{"compound": "CuS on GaAs(001)", "method": "ML-r2SCAN meta-GGA", "interface energy E_int [J m⁻²]": 0.4}
{"compound": "Cu2CdSiTeSe3", "space_group": "Cm", "system": "In on Cd's site", "method": "ML-DD-RSH-CAM", "remark": "further charges may be stable", "(+1/0) charge transition level above the VBM [eV]": 1.5}